Estimates for ideal, clean interfaces

crystal & functional & remark & result \\
\hline
orthorhombic BaPd (010)/tetragonal TiAl (101) junction & ML-r2SCAN+rVV10 & - & work of interfacial separation 1.2 J m-2 \\
P42/mnm IrO2(100) on Pm-3m NbRh3(110) & ML-r2SCAN+rVV10 & - & work of interfacial separation 4 J m-2 \\
cubic GaAs (100)/hexagonal KSnAs (10-10) junction & ML-r2SCAN+rVV10 & - & work of interfacial separation 0.7 J m-2 \\
orthorhombic Pd3Te2 (010)/tetragonal TiSb2 (101) junction & ML-r2SCAN+rVV10 & - & work of interfacial separation 1.9 J m-2 \\
cubic Fe (110)/orthorhombic InPO4 (001) junction & ML-r2SCAN+rVV10 & this method failed a lab check: work of separation & work of interfacial separation 1.6 J m-2 \\
hexagonal AgCoO2 (0001)/rhombohedral RbLuO2 (0001) junction & ML-r2SCAN+rVV10 & - & work of interfacial separation 0.7 J m-2 \\
δ-NbN (100)/cubic Co2MnGa (100) junction & ML-r2SCAN+rVV10 & - & work of interfacial separation 3.2 J m-2 \\
hexagonal Ta2GaC (0001)/bcc K (100) junction & ML-r2SCAN+rVV10 & - & work of interfacial separation 1.2 J m-2 \\
Pm-3m HfIr3(111) on F-43m NdPdBi(110) & ML-r2SCAN+rVV10 & this method failed a lab check: work of separation & work of interfacial separation 3 J m-2 \\
film of Y (0001) on AlF3 (10−10) (rhombohedral trifluoride structure) & ML-r2SCAN+rVV10 & this method failed a lab check: a work of adhesion's change between two substrates & work of separation (WoS) 1.8 J m-2 \\
cubic Sr3SnO (100)/rhombohedral InF3 (10-11) junction & ML-r2SCAN+rVV10 & this method failed a lab check: work of separation & work of interfacial separation 2.9 J m-2 \\
cubic C (110)/rhombohedral RbHoO2 (0001) junction & ML-r2SCAN+rVV10 & - & work of interfacial separation 0.4 J m-2 \\
cubic CoSi2 (111)/orthorhombic Na2PtO2 (010) junction & ML-r2SCAN+rVV10 & this method failed a lab check: work of separation & work of interfacial separation 1.4 J m-2 \\
Td-WTe2 (001)/tetragonal TiGa3 (101) junction & ML-r2SCAN+rVV10 & - & work of interfacial separation 0.8 J m-2 \\
hcp Lu (0001)/cubic NaBr (100) junction & ML-r2SCAN+rVV10 & this method failed a lab check: work of separation & work of interfacial separation 0.6 J m-2 \\
orthorhombic NbB (111)/monoclinic Pb2O3 (10-2) junction & ML-r2SCAN+rVV10 & this method failed a lab check: work of separation & work of interfacial separation 3.3 J m-2 \\